A fitted model's guesses (not calculations).

With ML-r2SCAN shifted to the HSE06 gap, we obtain for NaSnAgGeS4 (I-4) a refractive index at 589 nm (along c) of 2.79. With ML-r2SCAN shifted to the HSE06 gap, we obtain for Cs4K2YAg2Cl6F6 (P-1) a refractive index at 589 nm (along c) of 1.52. With ML-r2SCAN+U+rVV10 shifted to the HSE06 gap, we obtain for Tl2MgMnBr6 (R-3) a refractive index at 589 nm (along c) of 2.11. Calculations on PbNi(BO3)2 (R-3) with ML-r2SCAN+U shifted to the HSE06 gap yield a refractive index at 589 nm (along c) of 2.01. With ML-r2SCAN shifted to the HSE06 gap, we obtain for SbBSeS3 (P-1) a refractive index at 589 nm (along c) of 2.92. With ML-r2SCAN+U shifted to the HSE06 gap, we obtain for MnCSnO6 (P42nm) a refractive index at 589 nm (along c) of 2.50. Calculations on Li2CuCr2O8 (Amm2) with ML-r2SCAN shifted to the HSE06 gap yield a refractive index at 589 nm (along c) of 2.12. Calculations on Rb7PuPb3Br15Cl9 (P-1) with ML-r2SCAN+U+rVV10 shifted to the HSE06 gap yield a refractive index at 589 nm (along c) of 1.93. Calculations on K2Sr3LiY3Te3S6 (P-1) with ML-r2SCAN+rVV10 shifted to the HSE06 gap yield a refractive index at 589 nm (along c) of 2.42. With ML-r2SCAN+U shifted to the HSE06 gap, we obtain for TeW2O6 (P3) a refractive index at 589 nm (along c) of 2.40. With ML-r2SCAN+rVV10 shifted to the HSE06 gap, we obtain for Cs8Rb8I8Br6ClF (R-3m) a refractive index at 589 nm (along c) of 1.70. Calculations on K9Lu9Ti2SiS24 (P-1) with ML-r2SCAN shifted to the HSE06 gap yield a refractive index at 589 nm (along c) of 2.35. With ML-r2SCAN shifted to the HSE06 gap, we obtain for MgTiN2 (Pna21) a refractive index at 589 nm (along c) of 2.51. Calculations on Mn6SiPbO14 (Cmmm) with ML-r2SCAN+U shifted to the HSE06 gap yield a refractive index at 589 nm (along c) of 2.86. With ML-r2SCAN+rVV10 shifted to the HSE06 gap, we obtain for Cs3PaTe4 (Cmmm) a refractive index at 589 nm (along c) of 2.87. Calculations on thallium manganese chloride (P63/mmc) with ML-r2SCAN+U+rVV10 shifted to the HSE06 gap yield a refractive index at 589 nm (along c) of 1.99.